Surrogate-model predictions

## P6/mmm BaAg5(0001) on Fm-3m RbBr(100)
ML-r2SCAN+rVV10 results
remark: this method failed a lab check: work of separation
work of separation: 0.41 J/m²

## HoTl(110) deposited on tetragonal MoO₂(100)
ML-r2SCAN+rVV10 results
work of separation: 2.41 J/m²

## ZnSnP₂(110) deposited on ZrOS(110)
ML-r2SCAN+rVV10 results
work of separation: 1.27 J/m²

## NbGa₃(112) deposited on RuAl(110)
ML-r2SCAN+rVV10 results
work of separation: 3.78 J/m²

## BaAg₅(11-21) deposited on MoN(11-20)
ML-r2SCAN+rVV10 results
work of separation: 2.13 J/m²

## Ag(110) deposited on Ir₃Si(110)
ML-r2SCAN+rVV10 results
work of separation: 3.02 J/m²

## P63/mmc Ta2AlC(0001) on P-3m1 Sc2C(0001)
ML-r2SCAN+rVV10 results
work of separation: 3.9 J/m²

## Au(001) in contact with Mo₂C(101) (ζ-Fe2N structure)
ML-r2SCAN+rVV10 results
remark: this method has passed no lab check, and failed one on pairs that react
work of separation: 3.03 J/m²